Machine-learning estimates, not calculations

estimated HSE06 predicts that Ge substituting for Si next to a C atom at an interstitial site in 3C-SiC has a binding energy with the Fermi level at the valence band's top of -0.13 eV. ML-estimated HSE06 predicts that Cl substituting for As next to the W_Ga substitutional defect in zinc-blende GaAs [F-43m] has an energy gain upon Cl_As(+1) + W_Ga(0) → Cl_As–W_Ga(+1) of 1.23 eV. surrogate HSE06 predicts that a Mn atom at an interstitial site next to a Mn_i interstitial in diamond cubic Si has an equilibrium binding energy at mid-gap of 0.77 eV. ML-HSE06 gives substitutional Mg on the Si site directly beside the Ba-on-Si substitution in β-Si3N4 [P63/m] a fixed-charge binding energy (q = +1) of 2.33 eV. ML-HSE06 predicts that the 1NN complex of one Li atom in place of a host Sn atom with a single C atom replacing O in tetragonal rutile SnO2 has a binding energy (positive if they attract) (C_O(+4) + Li_Sn(-1) → C_O–Li_Sn(+3)) of 7.05 eV. surrogate HSE06 predicts that N on Ga's site next to interstitial O in wurtzite GaN has a binding energy when E_F lies at mid-gap of 1.94 eV. ML-HSE06 predicts that a nearest-neighbor pair of Se in place of one O atom and a Hf_Si substitution in α-quartz SiO2 has a defect-pair binding energy for Hf_Si(0) + Se_O(+2) → Hf_Si–Se_O(+2) of 1.76 eV. ML-estimated HSE06 gives Al in place of one Ga atom paired with a Cr interstitial in β-Ga2O3 a binding energy evaluated at the conduction band's bottom of 0.02 eV. surrogate HSE06 gives a single Al atom replacing Zr in the first coordination shell of one Be atom in place of a host Zr atom in monoclinic ZrO2 an energy lowering upon pairing, Al_Zr(+1) + Be_Zr(+1) → Al_Zr–Be_Zr(+2) of 1.29 eV. surrogate HSE06 gives C on Al's site next to interstitial K in α-Al2O3 a complex binding energy, C_Al(+1) + K_i(+1) → C_Al–K_i(+2) of 0.54 eV. ML-estimated HSE06 gives a nearest-neighbor pair of interstitial H and Sc at a Ge site in alpha-quartz GeO2 [P3121] a binding energy at E_F = the conduction band's bottom of 0.05 eV. ML-predicted HSE06 gives Br on O's site next to Zr on Hf's site in monoclinic HfO2 an energy gain upon Br_O(+3) + Zr_Hf(0) → Br_O–Zr_Hf(+3) of 0.06 eV. surrogate HSE06 predicts that substitutional Fe on the Ce sublattice beside substitutional C on the Ce sublattice in ceria (CeO2) [Fm-3m] has a binding energy (positive if they attract) (C_Ce(0) + Fe_Ce(+1) → C_Ce–Fe_Ce(+1)) of 0.78 eV.